Estimates, from a fitted model

ML-estimated bandgap [eV]:
Tl3Ni3AsSe3S3 is 0.88
Ga(BrO3)3 is 4.85
Rb3Na2SnAs3 is 0.76
Ba2(HF2)(PF6)F2 is 9.89
Sr0.85Ba0.15SiN2 (P21/c) is 4.12
Na2WO3 is 1.55
MoHRhO5 is 2.01
SmYbO3 is 4.20
Si0.7Sn0.3 is 0.77
Cs2Na2GeO4 is 4.44
Fe2.4939Al0.2771Mn0.203O4 (Fd-3m, #227) is 1.70
Ag2ZrF2(SO3)2 is 3.53
CuIn0.42Ga0.58Se2 is 1.31
HfSe0.1S1.9 is 1.82
AgSbO2 (C2/c, #15) is 2.57
Cd2ZnSe3 is 1.96
KBeAs is 1.64
YbDyS3 is 1.93
ZnLa2Te5O14 is 3.85
CdFeSe2 is 1.40
Sr2NaCu3Se5 is 0.79
Se3Mo2O12 is 3.12
Tl2GePdSeS4 is 1.59
Cs0.1Ag0.9Cl is 3.02